Estimates from a network trained on simulations for known or invented materials.

crystal; theory; valence band step from the substrate to the film [eV]
hexagonal cadmium sulfide (10-10) on a rhombohedral CaGa2As2(11-20) substrate; ML-r2SCAN+rVV10 with HSE06 band edges; -2.44